Every entry in this file is a machine-learned estimate of what the listed functional would return, not a calculated or measured result. Some random noise has been added.

Our estimated HSE06 estimate of the neutral-pair binding energy for a complex of As at a site normally held by Si and one Hf atom in place of a host Ge atom at nearest-neighbour separation in SiGe, ordered as zinc blende (the real alloy is random) is 1.2 eV.
For the nearest-neighbour configuration of the Ca_Si substitutional defect and one Ru atom in an interstitial position in SiGe, ordered as zinc blende (the real alloy is random), the pair dissociation energy (energy needed to split the neutral pair into isolated neutral defects) expected from estimated HSE06 is 2.25 eV.
According to estimated HSE06, the defect-pair binding energy (all species neutral, positive for attraction) for the Zn_Si substitutional defect immediately neighbouring Zn on a host lattice site in Si equals 1.0 eV.
If you need the capture energy (drop in energy on adding one neutral interstitial to the neutral cluster) for a dopant-vacancy complex of composition N4V in Ge after capturing an extra Li atom between lattice sites, estimated HSE06 gives 2.24 eV.
Going by estimated HSE06, the attachment energy (one extra neutral interstitial joining a neutral cluster, positive if bound) for a monovacancy with three Zn substituted in its first shell in Ge (Fd-3m) with Ag at an interstitial site attached should be about 2.7 eV.
Question: For the Ni_i defect and an interstitial Fe atom in adjacent positions in the silicon lattice (remark: all defects neutral), what is the pair binding energy in estimated HSE06? Answer: 1.3 eV.
Entry for the nearest-neighbour pair of a substitutional Pd atom and Hf substituting for Ge in Ge: estimated HSE06 binding energy (cost of moving the two defects far apart, all species neutral) = 1.78 eV.
In this work, the pair dissociation energy (energy needed to split the neutral pair into isolated neutral defects) for Ge with a single Cu interstitial sitting right next to the O-on-Ge substitution at the estimated HSE06 level is 1.4 eV.
Applied to a pair of adjacent defects in silicon comprising Sb on the Si sublattice and Ta on a host lattice site, estimated HSE06 gives the defect-pair binding energy (all species neutral, positive for attraction) as 1.0 eV.
The estimated HSE06 data give the interstitial detachment energy (cost of moving the added interstitial far from the cluster, all species neutral) for a vacancy decorated with one Al on adjacent substitutional sites in silicon with Ni at an interstitial site attached as 2.6 eV.
Density functional theory with estimated HSE06 puts the neutral complex binding energy for Sb at a site normally held by Si as a nearest neighbour of an empty Ge lattice site in SiGe, ordered as zinc blende (the real alloy is random) at 2.1 eV.
Within estimated HSE06, the pair binding energy (neutral charge states, negative if unbound) for SiGe, ordered as zinc blende (the real alloy is random) with Cr on the Si sublattice sitting right next to Ca substituting for Ge comes to 2.5 eV.
We consider the nearest-neighbour configuration of Ag on the Si sublattice and an interstitial Na atom in silicon, for which the estimated HSE06 association energy (energy released on pairing, with all species neutral) is about 1.6 eV.
